TiGa4GeSe2O16 (P4bm) was studied in ML-HSE06, where its predicted band-gap energy equals 2.5 eV.
Within ML-HSE06, Cu2Mn4WSe8 (P-42m, #111) is found to have a predicted band-gap energy of 1.2 eV.